Compound  Theory  Remark  Dielectric constant κ (static)
amorphous Si28Te15S57  ML-DFT-r2SCAN  a learned potential made the glass  5.92
melt-quenched amorphous Ge<sub>41</sub>As<sub>41</sub>Te<sub>18</sub>  ML-DFT-r2SCAN  a learned potential made the glass  23.9
melt-quenched amorphous Nb<sub>2</sub>O<sub>5</sub>-La<sub>2</sub>O<sub>3</sub>-TiO<sub>2</sub> (19.8 mol% TiO<sub>2</sub> and 18 mol% La<sub>2</sub>O<sub>3</sub>, balance Nb<sub>2</sub>O<sub>5</sub>)  ML-DFT-r2SCAN  a learned potential made the glass  24.0
melt-quenched amorphous C<sub>0.44</sub>H<sub>0.31</sub>Si<sub>0.25</sub> (2.085 g/cm3)  ML-DFT-r2SCAN  a learned potential made the glass  6.95
melt-quenched amorphous SiO<sub>2</sub>-SnO<sub>2</sub>-ZnO-HfO<sub>2</sub> (27 mol% SnO<sub>2</sub>, 22 mol% ZnO and 6 mol% HfO<sub>2</sub>, balance SiO<sub>2</sub>)  ML-DFT-r2SCAN  a learned potential made the glass  8.8
melt-quenched amorphous La<sub>2</sub>O<sub>3</sub>-SiO<sub>2</sub>-ZrO<sub>2</sub> (42 mol% SiO<sub>2</sub> and 13 mol% ZrO<sub>2</sub>, balance La<sub>2</sub>O<sub>3</sub>)  ML-DFT-r2SCAN  a learned potential made the glass  18.9
melt-quenched amorphous WO<sub>3</sub>/TiO<sub>2</sub>-doped Ta<sub>2</sub>O<sub>5</sub> (14.2 mol% WO<sub>3</sub> and 8.8 mol% TiO<sub>2</sub>)  ML-DFT-r2SCAN  a learned potential made the glass  19.1
melt-quenched amorphous ZnO-GeO<sub>2</sub>-WO<sub>3</sub> (27 mol% GeO<sub>2</sub> and 25 mol% WO<sub>3</sub>, balance ZnO)  ML-DFT-r2SCAN  a learned potential made the glass  10.6
melt-quenched amorphous HfO<sub>2</sub>-La<sub>2</sub>O<sub>3</sub>-SiO<sub>2</sub>-TiO<sub>2</sub> (11 mol% SiO<sub>2</sub>, 10.5 mol% La<sub>2</sub>O<sub>3</sub> and 9.9 mol% TiO<sub>2</sub>, balance HfO<sub>2</sub>)  ML-DFT-r2SCAN  a learned potential made the glass  18.9
melt-quenched amorphous Ge<sub>0.75</sub>Hf<sub>0.25</sub>O<sub>2</sub>  ML-DFT-r2SCAN  a learned potential made the glass  8.6
amorphous Hf39Y33Ta28 oxide  ML-DFT-r2SCAN  a learned potential made the glass  19.5
melt-quenched amorphous Hf<sub>0.87</sub>Al<sub>0.13</sub>O<sub>x</sub>N<sub>y</sub> (N/(N+O) = 0.5)  ML-DFT-r2SCAN  a learned potential made the glass  23.3
melt-quenched amorphous Te<sub>64</sub>In<sub>26</sub>S<sub>10</sub>  ML-DFT-r2SCAN  a learned potential made the glass  26.7
melt-quenched amorphous Si<sub>0.58</sub>Al<sub>0.42</sub>O<sub>x</sub>N<sub>y</sub> (N/(N+O) = 0.07)  ML-DFT-r2SCAN  a learned potential made the glass  5.66
melt-quenched amorphous ZrO<sub>2</sub>/Nb<sub>2</sub>O<sub>5</sub>-doped HfO<sub>2</sub> (15.9 mol% ZrO<sub>2</sub> and 5.8 mol% Nb<sub>2</sub>O<sub>5</sub>)  ML-DFT-r2SCAN  a learned potential made the glass  20.6
melt-quenched amorphous Ta<sub>2</sub>O<sub>5</sub>-BaO-SiO<sub>2</sub> (30.9 mol% SiO<sub>2</sub> and 23.5 mol% Ta<sub>2</sub>O<sub>5</sub>, balance BaO)  ML-DFT-r2SCAN  a learned potential made the glass  12.4